fwiw the ML-estimated elastic stiffness c_11 of Re0.29Os0.71 is 900 GPa
fwiw the ML-estimated elastic stiffness c_11 of germanium carbide (GeC) is 380 GPa
fwiw the ML-estimated elastic stiffness c_11 of Ni3.04Al0.176Y0.704Ta0.08 is 220 GPa
fwiw the ML-estimated elastic stiffness c_11 of Mg0.98Fe0.02O2H2 is 150 GPa
fwiw the ML-estimated elastic stiffness c_11 of F2 is 6.7 GPa
fwiw the ML-estimated elastic stiffness c_11 of KAlSe2 is 19 GPa